Learned estimates of DFT results for real and hypothetical materials (not first-principles results).

formula; symmetry; method; formation energy [eV/atom]
MgPb2; #164; ML-optB86b-vdW; -0.01
GaS5Y5; #10; ML-r²SCAN; -2.10